At the ML-r2SCAN+rVV10 shifted to the HSE06 gap level, Sn2CdMgCa4Cl16 (space group P1) shows a reciprocal dispersive power of 23.9.

According to ML-r2SCAN+U shifted to the HSE06 gap, Na2CrPd(PO4)2(OH)2 (space group P-1) has a reciprocal dispersive power of 15.7.

According to ML-r2SCAN shifted to the HSE06 gap, Mg2Si3O8 (space group C2/m) has a reciprocal dispersive power of 92.

At the ML-r2SCAN shifted to the HSE06 gap level, Na2HgTe2 (space group I4/mmm) shows a reciprocal dispersive power of 6.9.

According to ML-r2SCAN+U+rVV10 shifted to the HSE06 gap, NiMgGe2F8 (space group C2/c) has a reciprocal dispersive power of 39.0.

According to ML-r2SCAN+U shifted to the HSE06 gap, NH5VLaP2O9 (space group P2_1/c) has a reciprocal dispersive power of 53.4.

According to ML-r2SCAN+rVV10 shifted to the HSE06 gap, Pb7K2Cs2I4Cl14 (space group P1) has a reciprocal dispersive power of 14.2.

According to ML-r2SCAN shifted to the HSE06 gap, Pr2YTaO7 (space group Cmcm) has a reciprocal dispersive power of 38.6.

At the ML-r2SCAN+rVV10 shifted to the HSE06 gap level, Ba2O2F2 (space group C2/m) shows a reciprocal dispersive power of 60.4.

At the ML-r2SCAN shifted to the HSE06 gap level, the zinc titanium oxide Zn3Ti2O7 (space group Cmc2_1) shows a reciprocal dispersive power of 20.7.

At the ML-r2SCAN+rVV10 shifted to the HSE06 gap level, C8H6F3NO (space group P-1) shows a reciprocal dispersive power of 21.0.

According to ML-r2SCAN+rVV10 shifted to the HSE06 gap, Rb2ThTe3 (space group C2/m) has a reciprocal dispersive power of 6.8.

At the ML-r2SCAN+rVV10 shifted to the HSE06 gap level, C17H17N3O4 (space group P1) shows a reciprocal dispersive power of 14.6.

According to ML-r2SCAN shifted to the HSE06 gap, InBH4 (space group Cmcm) has a reciprocal dispersive power of 12.4.

According to ML-r2SCAN shifted to the HSE06 gap, YVO4 (yttrium vanadate) (space group I4_1/amd) has a reciprocal dispersive power of 27.9.

At the ML-r2SCAN shifted to the HSE06 gap level, FeNi8Pb7I8O48 (space group P1) shows a reciprocal dispersive power of 16.1.

According to ML-r2SCAN+rVV10 shifted to the HSE06 gap, the platinum molybdenum fluoride PtMoF6 (space group C2/m) has a reciprocal dispersive power of 8.5.

According to ML-r2SCAN+rVV10 shifted to the HSE06 gap, the rubidium sodium indium bromide RbNa2InBr4 (space group P2/m) has a reciprocal dispersive power of 17.1.

According to ML-r2SCAN+rVV10 shifted to the HSE06 gap, C10H16N2Al4 (space group P-1) has a reciprocal dispersive power of 24.7.

According to ML-r2SCAN shifted to the HSE06 gap, AlCsPH (space group P6_3mc) has a reciprocal dispersive power of 11.6.

According to ML-r2SCAN shifted to the HSE06 gap, TlNpO11H3 (space group C2/c) has a reciprocal dispersive power of 23.9.

At the ML-r2SCAN+rVV10 shifted to the HSE06 gap level, Bi2O3(SeO3)2 (space group P21/c) shows a reciprocal dispersive power of 27.8.

At the ML-r2SCAN+U shifted to the HSE06 gap level, ilmenite-type MgMnO3 shows a reciprocal dispersive power of 15.1.

At the ML-r2SCAN+U shifted to the HSE06 gap level, the manganese vanadium oxide Mn3VO6 (space group Cmc2_1) shows a reciprocal dispersive power of 11.2.

According to ML-r2SCAN shifted to the HSE06 gap, Ba(BF4)2 (barium tetrafluoroborate) (space group C2/m) has a reciprocal dispersive power of 128.

At the ML-r2SCAN shifted to the HSE06 gap level, the calcium magnesium nickel sulfide Ca2MgNi3S6 (space group R3m) shows a reciprocal dispersive power of 8.3.

According to ML-r2SCAN+U shifted to the HSE06 gap, the sodium tantalum chromium oxide Na4TaCrO6 (space group P4/mcc) has a reciprocal dispersive power of 34.5.

According to ML-r2SCAN shifted to the HSE06 gap, NaRbPdF6 (space group P3m1) has a reciprocal dispersive power of 34.7.

According to ML-r2SCAN shifted to the HSE06 gap, the francium potassium europium fluoride Fr2KEuF6 (space group Fm-3m) has a reciprocal dispersive power of 116.

At the ML-r2SCAN shifted to the HSE06 gap level, the sodium lead aluminum fluoride NaPbAlF6 (space group P-31c) shows a reciprocal dispersive power of 51.0.

According to ML-r2SCAN+rVV10 shifted to the HSE06 gap, P9H20KI3O2S (space group P-1) has a reciprocal dispersive power of 15.6.

According to ML-r2SCAN shifted to the HSE06 gap, the calcium protactinium plutonium oxide Ca2PaPuO8 (space group Cmmm) has a reciprocal dispersive power of 10.2.